# Predictions of a model fitted to DFT for real and hypothetical materials (not simulated directly)

crystal, symmetry, system, method, remark, E(0/-1) - E_VBM [eV]
Cu2ZnSiTeS3, "Cm, No. 8", Al-on-Zn substitution (Al_Zn), ML-r2SCAN with HSE06 band edges, further charges may be stable, 1.67
Sr7Hf(BO3)6, "R-3, No. 148", C-on-O substitution (C_O), ML-r2SCAN with HSE06 band edges, further charges may be stable, 3.08
KAgHfSeS2, "P21/m, No. 11", antisite Ag on the S sublattice (Ag_S), ML-DFT-HSE06, further charges may be stable, 1.24
Mg4ZrN4, P-1, Ni on Mg's site, ML-r2SCAN with HSE06 band edges, further charges may be stable, 2.08
ZnMg2O3, "P-3m1, No. 164", Ni-on-Mg substitution (Ni_Mg), ML-r2SCAN with HSE06 band edges, further charges may be stable, 4.65
HfS3, P21/m, N on S's site, ML-DD-RSH-CAM, further charges may be stable, 1.45
BaZrO3, "I4/mcm, No. 140", Nb-on-Zr substitution (Nb_Zr), ML-r2SCAN with HSE06 band edges, further charges may be stable, 4.30
As2S7, "P21/c, No. 14", C-on-S substitution (C_S), ML-r2SCAN+rVV10 with HSE06 band edges, further charges may be stable, 1.76
Bi2Se3, R-3m, Sb on Se's site, ML-r2SCAN+rVV10 with HSE06 band edges, further charges may be stable, 0.08
Zn3CdHg2S6, P1, Cd vacancy, ML-DFT-HSE06, further charges may be stable, 0.73
MgS, R3m, S vacancy, ML-r2SCAN with HSE06 band edges, further charges may be stable, 4.52
Hg2SiSe3, "Cc, No. 9", P-on-Si substitution (P_Si), ML-r2SCAN with HSE06 band edges, further charges may be stable, 1.20
Nb4GeO8, "C2/m, No. 12", antisite Nb on the Ge sublattice (Nb_Ge), ML-r2SCAN with HSE06 band edges, further charges may be stable, 1.07
Y11CdAs3S22, "Pm, No. 6", Cd vacancy (V_Cd), ML-DD-RSH-CAM, further charges may be stable, 0.57
NdIrS2, "P21/c, No. 14", antisite Ir on the Nd sublattice (Ir_Nd), ML-r2SCAN with HSE06 band edges, further charges may be stable; 4f levels left out, 0.40
BeSe, F-43m, N on Se's site, ML-DD-RSH-CAM, further charges may be stable, 0.26
SbAsO3, "P21/c, No. 14", C-on-Sb substitution (C_Sb), ML-DD-RSH-CAM, further charges may be stable, 2.61
HfNb3(PO4)6, R3, O vacancy, ML-DFT-HSE06, further charges may be stable, 1.33
Li2W2O7, "P-1, No. 2", Co-on-W substitution (Co_W), ML-r2SCAN with HSE06 band edges, further charges may be stable, 1.95
C16H14N8S2, P21/c, N on S's site, ML-r2SCAN with HSE06 band edges, further charges may be stable, 1.83
K2UO4, "I4/mmm, No. 139", Sm-on-U substitution (Sm_U), ML-DD-RSH-CAM, further charges may be stable; 4f levels left out, 2.71
ScAlCr2S6, R3, Sc vacancy, ML-DFT-HSE06, further charges may be stable, 0.75
Ag2CdSiS4, Pmn21, N on S's site, ML-DD-RSH-CAM, further charges may be stable, 1.01
Ba3Cr2Se6, "R-3c, No. 167", Hf-on-Cr substitution (Hf_Cr), ML-r2SCAN+rVV10 with HSE06 band edges, further charges may be stable, 1.51